Output of a DFT surrogate for known or invented materials.

AgAs2IrNiY2 (R-3m)
functional: ML-r2SCAN
ρ(300 K): 54 micro-ohm cm

BeGe2P2 (P4_2mc), single Be ↔ Ge site swap, charge: 0
functional: ML-r2SCAN
antisite pair formation energy (nearby sites): 0.8 eV

Mg2PPd5 (Pbam), (211) surface plane
functional: ML-r²SCAN+rVV10
vacuum work function: 4.6 eV

Fe2GeO13Sb2Te3 (C2/c), (110) surface plane
functional: ML-r²SCAN+U
E_vac − E_VBM: 5.3 eV

Hg0.5625Zn0.4375S0.9375Te0.0625/GaAsSb (18.75% Sb) heterostructure, (001) orientation, at the in-plane lattice constant of Zn0.1875Cd0.8125Se
functional: ML-HSE06+SOC
remark: this method failed a lab check
CBO (GaAs0.8125Sb0.1875 − Hg0.5625Zn0.4375S0.9375Te0.0625): 0.4 eV

Ba3In4Bi4 (Immm)
functional: ML-r²SCAN+rVV10
estimated band-gap energy: 0.0 eV

Al5Cu3La (Cmcm), (010) surface plane
functional: ML-r2SCAN
vacuum work function: 4.0 eV

zinc orthotitanate (Zn2TiO4) (C2/c)
functional: ML-r2SCAN
shear modulus of elasticity: 53 GPa

cesium thiocyanate (CsSCN) (Pnma), hydrogen interstitial defect
functional: ML-HSE06
remark: further charges may be stable
(0/+1) CTL above the VBM: 2.7 eV

CeS4Sb3 (Pm-3n), (211) surface plane
functional: an ML model of the study of adsorption in HSE06+D4 (starting from r²SCAN's structures)
Cl adsorption energy (HSE06+D4): -1.1 eV

ScPd2Ga/GaN(000-1) contact
functional: ML-r2SCAN
interfacial energy σ: 0.7 J/m²

CoMoSi16V6 (Pmma)
functional: ML-r2SCAN
shear modulus of elasticity: 164 GPa

Ca8ZnPt4O19 (P31m)
functional: ML-r2SCAN
enthalpy of formation: -2.0 eV per atom

Cr2NaO8Sb (P-3)
functional: ML-r2SCAN
mh*: 5 m0

Co(0001) contact to 1L HfSe2
functional: ML-r²SCAN+rVV10
work of separation without relaxation: 1.0 J/m²

non-crystalline Si0.41B0.23Al0.19Zr0.17O0.383N0.938
functional: ML-r²SCAN+rVV10
remark: a learned potential made the glass
elastic modulus (E): 168 GPa